Surrogate-model predictions

Calculations on the Mo_W-Si_Se pair in 2H-WSe2 [P63/mmc] with ML-HSE06 yield a neutral complex dissociation energy of 0 eV.

With surrogate HSE06, we obtain for C substituting for Mg next to interstitial Cr in rock-salt MgO a binding energy associated with C_Mg(+2) + Cr_i(+2) → C_Mg–Cr_i(+4) of -0.02 eV.

With ML-predicted HSE06, we obtain for the O_i defect and substitutional I on the O site side by side in sapphire (Al2O3) a charge-conserving binding energy for I_O(+1) + O_i(-2) → I_O–O_i(-1) of 1.67 eV.

Calculations on the Au_C-Si_C complex in 4H-SiC with ML-HSE06 yield a pair binding energy at total charge +1 of 0.76 eV.

Calculations on Be on Hf's site next to Zr on Hf's site in polar orthorhombic HfO2 with ML-estimated HSE06 yield a binding energy (positive if they attract) (Be_Hf(-1) + Zr_Hf(0) → Be_Hf–Zr_Hf(-1)) of 0.09 eV.

With ML-HSE06, we obtain for P substituting for Zr paired with Si replacing a Zr atom in baddeleyite (ZrO2) a complex binding energy for total charge -4 of 0.36 eV.

Calculations on a complex of hafnium at a silicon site and interstitial potassium in beta-Si3N4 with ML-HSE06 yield a stabilization energy of the pair in Hf_Si(-1) + K_i(+1) → Hf_Si–K_i(0) of 1.02 eV.

Calculations on the Mn_i defect next to Hf substituting for Sn in alpha-SnO [P4/nmm] with ML-predicted HSE06 yield a E_B (neutral) of 0.24 eV.

Calculations on the nearest-neighbour configuration of substitutional Al on the Ge site and the Zr-on-Ge substitution in quartz-type GeO2 with ML-estimated HSE06 yield a binding energy (positive if they attract) (between neutral defects) of 0.24 eV.

Calculations on one Ga atom in an interstitial position and the F interstitial side by side in wurtzite GaN with ML-estimated HSE06 yield a charge-neutral pair binding energy of 3.63 eV.

Calculations on Ta replacing a B atom next to a C interstitial in zinc-blende BAs with surrogate HSE06 yield a binding energy (positive if they attract) (Ta_B(+1) + C_i(0) → Ta_B–C_i(+1)) of 0.71 eV.

With ML-predicted HSE06, we obtain for a complex of zirconium in place of one scandium atom and interstitial chromium in bixbyite Sc2O3 a binding energy (positive if they attract) (Zr_Sc(0) + Cr_i(0) → Zr_Sc–Cr_i(0)) of 0.71 eV.

Calculations on Ca substituting for Ga next to Mg on the Ga site in β-Ga2O3 with ML-HSE06 yield a complex binding energy for total charge +1 of 0.72 eV.

Calculations on the Cu_Hf-P_Si complex in HfSiO4 [I41/amd] with surrogate HSE06 yield a binding energy (positive if they attract) (Cu_Hf(-3) + P_Si(+1) → Cu_Hf–P_Si(-2)) of 1.39 eV.

Calculations on the Be_In-Ta_In pair in zinc-blende InP with ML-estimated HSE06 yield a binding energy (positive if they attract) (Be_In(-1) + Ta_In(+2) → Be_In–Ta_In(+1)) of 0.54 eV.

Calculations on oxygen on the germanium site beside manganese substituting for germanium in diamond-cubic Ge [Fd-3m] with ML-HSE06 yield a binding energy with pair and constituents neutral of 1.38 eV.

Calculations on Se on O's site next to Y on Si's site in low quartz (SiO2) with ML-estimated HSE06 yield a pair binding energy for a Fermi level at the conduction band's bottom of 0.46 eV.

Calculations on substitutional niobium on the copper sublattice paired with substitutional silicon on the copper sublattice in Cu2O [Pn-3m] with ML-HSE06 yield a binding energy for all-neutral constituents of 0.34 eV.

Calculations on a Ba atom occupying a Ga site paired with interstitial Be in zinc-blende GaP with ML-HSE06 yield a stabilization energy of the pair in Ba_Ga(-1) + Be_i(+2) → Ba_Ga–Be_i(+1) of 1.44 eV.

With ML-HSE06, we obtain for a nearest-neighbor pair of a N interstitial and substitutional Lu on the Al sublattice in w-AlN a binding energy (positive if they attract) (Fermi level at the valence band's top) of 0.14 eV.

Calculations on S substituting for O with the Ti-on-La substitution as its nearest neighbour in hexagonal La2O3 with ML-estimated HSE06 yield a binding energy (positive if they attract) (S_O(0) + Ti_La(-1) → S_O–Ti_La(-1)) of 0.86 eV.

Calculations on the 1NN complex of Ti substituting for In with Ti substituting for In in bixbyite In2O3 [Ia-3] with ML-predicted HSE06 yield a binding energy (positive if they attract) (Fermi level at the host's own trapped hole's level) of -0.25 eV.

Calculations on the C_Zr-La_Zr complex in HfZrO4 [Pc] (an ordered alloy) with ML-HSE06 yield a binding energy (positive if they attract) (between neutral defects) of 1.26 eV.

With ML-estimated HSE06, we obtain for F on C's site next to interstitial vanadium (V, which isn't a vacancy) in C [Fd-3m] a complex binding energy (E_F = E_v + E_g/2, positive = bound) of 5.61 eV.